Estimates, from a fitted model

Columns: ML-estimated band gap [electron-volts]; ML-estimated formation enthalpy [eV/atom]; ML-estimated Debye characteristic temperature [K]; ML-estimated dielectric constant; ML-estimated modulus of rigidity [GPa]
Mg2.99Y0.01As2 = 1.94 -0.76 326 14.0 26.3
Ti0.9Hf0.1O2 = 3.16 -3.3 648 51 90
Tl2In2SiS6 = 2.59 -0.70 180 16.8 13.0
Ta2NiP6O21 = 4.56 -2.5 444 7.5 44.1
K3Ta3(BS6)2 = 2.17 -1.1 235 19.9 17.4
CdLiSb = 0.62 -0.44 241 18.9 24.2
K6CaCo2Sb2P2 = 0.69 -0.55 201 12.0 11.6
La2SiO4Se = 3.31 -3.4 358 15.9 48.5
Bi0.8Sb0.2S3 = 1.34 -0.23 191 32.0 15.7
CaNb2O3(SbO4)2 = 3.43 -2.5 479 21.3 66
Al0.7Fe0.3Cl3 (space group C2/m) = 3.20 -1.6 197 4.48 7.0
Se0.8O0.2 (space group Fd-3m) = 1.99 -0.19 157 9.4 8.7
Y1.97Zn0.03Ru2O7 = 0.73 -2.5 513 16.4 82
LaNdO3 = 5.06 -3.7 381 28.7 59
Tl3SiTe3 (space group P2_1/c) = 1.14 -0.28 106 22.4 7.4
BI0.14Br0.86O = 5.16 -1.6 190 3.89 8.6